| Formula | Symmetry | System | Theory | Result |
|---|---|---|---|---|
| BaF2(110) on Sr2NI(10-14) | - | - | ML-r²SCAN+rVV10 with HSE06 band edges | valence band discontinuity ΔE_v (positive if higher in BaF2) -5.60 eV |
| C21H13ClO | P-1 | (100) surface | ML-r2SCAN | E_vac − E_VBM 5.15 eV |